Values estimated by a neural network for real and hypothetical materials (not simulated directly):

crystal & space group & method & remark & result \\
\hline
interface between IrGa and H-terminated diamond (110) & - & ML-r²SCAN with HSE06 band edges & this method failed a lab check & barrier height Φ$_{Bn}$ 4.91 eV \\
Pb(111) on ThO2(110) (fluorite structure) & - & ML-r²SCAN+rVV10 & this method failed a lab check & work of separation W$_{sep}$ 0.62 J m-2 \\
ZnZrNb$_2$O$_8$ & P2, no. 3 & ML-r²SCAN & without LO-TO splitting & maximum zone-center phonon frequency (no LO-TO splitting) 836 cm^-1 \\
Cmcm ScSi(010) on R-3c Al2O3(01-12) & - & ML-r²SCAN+rVV10 with HSE06 band edges & this method failed a lab check & barrier height Φ$_{Bn}$ 2.98 eV \\